Estimates for ideal, clean interfaces

When the cubic LaZn(100)/cubic CsCl(110) interface is calculated with ML-predicted r2SCAN+rVV10 (remark: this method failed a lab check: work of separation), the work of separation is 0.37 J m-2.
When the A15 Nb3Au(100)/orthorhombic InGaN2(010) [wurtzite (10-10)] interface is calculated with ML-predicted r2SCAN+rVV10 (remark: this method failed a lab check: work of separation), the work of separation is 3.57 J m-2.
When the monoclinic TaSb2(10-1)/fcc Rh(100) interface is calculated with ML-predicted r2SCAN+rVV10, the work of separation is 3.02 J m-2.
When the TiSi2(010) [Cmcm]/tetragonal BaSe3(001) interface is calculated with ML-predicted r2SCAN+rVV10 (remark: this method failed a lab check: work of separation), the work of separation is 1.95 J m-2.